{"formula": "CdTe(110) covered by FeB₄", "xc": "ML-r2SCAN with HSE06 band edges", "remark": "this method failed a lab check", "Φ_Bn [eV]": 0.06}
{"formula": "amorphous SiO₂/HfO₂ with a mixed-oxide dipole layer (75% P, 25% Ce)", "xc": "ML-r²SCAN", "remark": "a learned potential made the glass; this method failed a lab check; the HfO2 is largely crystalline", "threshold voltage shift [V]": -0.635}
{"formula": "trigonal CaCd₂F₆", "sg": "P3̄m1, no. 164", "xc": "ML-DD-RSH-CAM with spin-orbit coupling", "predicted electronic band gap [eV]": 9.78}
{"formula": "Ag₂SO₄(001)/Cu₂CdSnS₄(001) heterojunction", "xc": "ML-r2SCAN+rVV10 with HSE06 band edges", "VBM of Ag₂SO₄ relative to Cu₂CdSnS₄ [eV]": -1.11}